Estimated by a model fitted to DFT

{"formula": "ferroelectric orthorhombic hafnium dioxide", "case": "Hf-site As next to Hf-site Y", "xc": "ML-estimated HSE", "remark": "shallow levels aren't counted", "(-2/-4) charge transition level above the VBM [eV]": 5}